C7H3N4I in P21 by ML-hybrid DFT (HSE06) → estimated bandgap energy 3.59 eV
MgZnTe2 in Pna21 by ML-hybrid DFT (HSE06) → estimated bandgap energy 2.85 eV
C10H10N2O8S2Zn in P-1 by ML-hybrid DFT (HSE06) → estimated bandgap energy 3.92 eV
Y2BrCl2 in C2/m by ML-hybrid DFT (HSE06) → estimated bandgap energy 1.13 eV
AgHgCdInS4 in I-4 by ML-hybrid DFT (HSE06) → estimated bandgap energy 1.29 eV
Co3Al2Ga3As8 in P-4 by ML-hybrid DFT (HSE06) → estimated bandgap energy 0.17 eV
Ag4Bi2O5 in Pnna by ML-hybrid DFT (HSE06) → estimated bandgap energy 2.87 eV
KNiInF6 in P312 by ML-hybrid DFT (HSE06) → estimated bandgap energy 5.73 eV
BaGaF5 in P-1 by ML-G0W0 with spin-orbit coupling → estimated bandgap energy 10.55 eV
Ti3CrCo2 in Cmmm by ML-hybrid DFT (HSE06) → estimated bandgap energy 0.00 eV
Cs3RbNaLi3Pt2S2 in P21 by ML-hybrid DFT (HSE06) → estimated bandgap energy 1.95 eV
barium molybdate in I41/a by ML-G0W0 with spin-orbit coupling → estimated bandgap energy 6.57 eV
BaMg2Cl6 in P-31m by ML-hybrid DFT (HSE06) → estimated bandgap energy 6.85 eV
Cs2CoScS4 in Fddd by ML-hybrid DFT (HSE06) → estimated bandgap energy 1.66 eV
HgC2NH2I2 in P-1 by ML-hybrid DFT (HSE06) → estimated bandgap energy 3.13 eV
PrCrN3 in Cm by ML-hybrid DFT (HSE06) (remark: 4f levels left out) → estimated bandgap energy 1.54 eV